ML-r2SCAN gives tetragonal ScBaSe2F [P4/mmm] a phonon free energy F_ph(1000 K) of -428 meV per atom.
ML-r2SCAN+rVV10 gives orthorhombic AgScBaS3 [Cmcm] a phonon free energy F_ph(1000 K) of -406 meV per atom.
ML-r2SCAN gives monoclinic FeLaC2 [Cc] a phonon free energy F_ph(1000 K) of -230 meV per atom.
ML-r2SCAN predicts that CaPtSeO6 [Pc] has a phonon free energy F_ph(1000 K) of -182 meV per atom.
ML-r2SCAN+rVV10 predicts that Zn(BaF2)2(AsF6)2 [P212121] has a phonon free energy F_ph(1000 K) of -289 meV per atom.
ML-r2SCAN gives cubic BiTa [Fm-3m] a phonon free energy F_ph(1000 K) of -514 meV per atom.
ML-r2SCAN gives Ge2O3F2 [P-1] a phonon free energy F_ph(1000 K) of -173 meV per atom.
ML-r2SCAN+U predicts that rhombohedral Rh2MnZnO6 [R3] has a phonon free energy F_ph(1000 K) of -186 meV per atom.